ScAlSiO5 (C2/c) | ML-r²SCAN | electronic dielectric constant 3.39
NiHfS3 (Cmcm) | ML-HSE06 | electronic dielectric constant 10.3
NaNbO3 (R-3) | ML-HSE06 | electronic dielectric constant 3.55
Cs2LiAs (Cmcm) | ML-HSE06 | electronic dielectric constant 5.45
Ba2MgP2 (Cmc21) | ML-r²SCAN | electronic part of the relative permittivity at the r²SCAN level 7.42
B2O2S (P63/mcm) | ML-HSE06 | electronic dielectric constant 3.04
Mg4Ni2RuO8 (Pmmn) | ML-r2SCANh | electronic dielectric constant 4.21
Lu5Cu3O12 (P1) | ML-r2SCAN+U and HSE06 | electronic dielectric constant 5.62
CaDy2Al2O7 (I4/mmm) | ML-HSE06 | electronic dielectric constant 3.69
Zn5As6P4O30 (P42/m) | ML-HSE06 | electronic dielectric constant 2.95
C4H6N2OS (P212121) | ML-HSE06 | electronic dielectric constant 2.80
CaCdSe2 (P-4m2) | ML-r2SCAN and r2SCAN+rVV10 | electronic dielectric constant 4.79
LiCr3O8 (C2) | ML-r2SCAN+U and HSE06 | electronic dielectric constant 3.99
GdGa3O6 (C2/c) | ML-HSE06 | electronic dielectric constant 3.60
Ba2Ta6O15(SeO3)2 (C2/m) | ML-r²SCAN | electronic dielectric constant 4.28
Na3Ca3ScAs4 (P63mc) | ML-r²SCAN | electronic part of the relative permittivity at the r²SCAN level 6.85
Y2Ho4Mg2O11 (C2) | ML-r2SCAN and HSE06 | electronic dielectric constant 3.51
BaTi3O7 (P63mc) | ML-r²SCAN | electronic part of the relative permittivity at the r²SCAN level 5.31
Tl2MnTiO6 (P21/c) | ML-HSE06 | electronic dielectric constant 7.34
LiZnTaS4 (I-4) | ML-r²SCAN | electronic part of the relative permittivity at the r²SCAN level 4.86
NiTa2O6 (P42212) | ML-r2SCANh | electronic dielectric constant 4.91
FeV2O4 (I41/a) | ML-HSE06, on the structure from r2SCAN+U | electronic dielectric constant 5.04
BeAs2 (I4122) | ML-r²SCAN | electronic part of the relative permittivity at the r²SCAN level 13.6
Sr3Ga3Sn2SbO14 (P321) | ML-r²SCAN | electronic part of the relative permittivity at the r²SCAN level 3.40
Ba24Sr11MgO36 (Pm) | ML-HSE06 | electronic dielectric constant 3.53
ZnSc2SnO6 (P321) | ML-r²SCAN | electronic dielectric constant 4.25
Ac3AsS3 (R3c) | ML-HSE06 | electronic dielectric constant 7.66
MgGd2O4 (Fd-3m) | ML-r2SCAN and HSE06 | electronic dielectric constant 3.51
CuCdGaS3 (I-42d) | ML-r²SCAN | electronic part of the relative permittivity at the r²SCAN level 6.94
GdIn(BO3)2 (P21) | ML-r²SCAN | electronic dielectric constant 3.49
Ba2Ca4Hf2ZrS12 (Pbam) | ML-HSE06 | electronic dielectric constant 5.57
LiRa2B5O10 (P21/m) | ML-r²SCAN | electronic dielectric constant 2.85